# Neural-network predictions for known or invented materials (not simulated directly)

We ran ML-r2SCAN with HSE06 band edges on Si on Rb's site in Rb6CdO4 (P63mc) (in the growth that favours it most) (remark: further charges may be stable) and found that its energy of defect formation with the Fermi level at the gap centre is 3.28 eV.
When Dy2Se2S (Immm) is calculated with ML-r2SCAN+rVV10, the bulk modulus B_0 is 56 GPa.
When 2L-NiGa₂Se₄ is calculated with ML-r2SCAN+rVV10 (remark: this method failed a lab check), the separation work is 0.272 J/m2.
When a dilute Si solute in W (Pm-3n) is calculated with ML-r²SCAN, the solution enthalpy referenced to the pure solute element is 0.19 eV.